amorphous SiO2/HfO2 with an oxide layer of 50% P and 50% La
functional: ML-DFT-r2SCAN
remark: a learned potential made the glass; this method failed a lab check; the HfO2 is largely crystalline
threshold shift: -0.49 V